Q: What does ML-r²SCAN+rVV10 give for the 1L GeS/1T-TaS2 interface?
A: The rigid work of separation is 0.33 J/m2.

Q: What does ML-r²SCAN give for a pair of Ir_Ta and Ta_Ir antisite defects in CoHf4Ir3Ta (I4mm) (charge: 0)?
A: The E_f (close antisite pair) is 0.98 eV.

Task: estimate the ML-r²SCAN+rVV10 result for Sn10H5F3N4S (P-1).
Answer: m_h 0.99 m_0

Task: estimate the ML-r²SCAN+rVV10 with HSE06 band edges result for Pm-3m CsCl(110) on I-4 ZnIn2Se4(100).
Answer: VBM of the film relative to the substrate -0.10 eV

Q: What does ML-r²SCAN give for the Mg5Ga2/ZnTe(110) contact?
A: The interfacial energy σ is -0.08 J/m2.

Task: estimate the ML-r²SCAN+U result for Co3CrFeO8 (C2).
Answer: CBM effective mass 6.7 m_0

Task: estimate the ML-HSE06 result for AlCa5Ge2Hf3LaO18 (C2).
Answer: estimated E_g 6.02 eV

Q: What does ML-r²SCAN+rVV10 give for the 1L GaS/PtTe interface?
A: The rigid work of separation is 0.26 J/m2.